# Properties predicted by machine learning for materials that may not exist (not simulated directly)

With ML-r²SCAN, we obtain for triclinic Rb2SiHBr5 in P-1, no. 2 a shear modulus G of 5.0 GPa.
Calculations on tetragonal TiHfN in P4/nmm, no. 129 with ML-r²SCAN+rVV10 yield a shear modulus G of 113 GPa.